* amorphous Ge10As19Sb38S33: an ML model of a learned potential density 4.62 g cm⁻³
* monoclinic MnSBr in C2/m, #12: ML-DFT-r2SCAN estimated energy band gap 0.15 eV
* tetragonal CdZnTe2(100) [zincblende (110)] on top of cubic strontium titanate (100): ML-r2SCAN+rVV10 with HSE06 band edges valence band offset of CdZnTe2 with respect to SrTiO3 2.35 eV
* triclinic Sr2Mg3CdGe3As2P6 in P-1, #2, (1 1 0)-oriented surface: ML-DFT-r2SCAN E_vac − E_VBM 4.57 eV
* orthorhombic ScTa3O9 in Pnna, #52: ML-DFT-r2SCAN r2SCAN electronic dielectric constant 5.00
* cubic MgAg(110)/hexagonal gallium(II) sulfide (0001): ML-r2SCAN+rVV10 with HSE06 band edges (remark: this method failed a lab check) electron Schottky barrier 0.23 eV
* thallium/CdZnTe2(001) interface: ML-DFT-r2SCAN γ_int 0.15 J/m2
* rhombohedral Mg2Ta7Cr2Be32C26 in R3m, #160: ML-DFT-r2SCAN estimated energy band gap 0.00 eV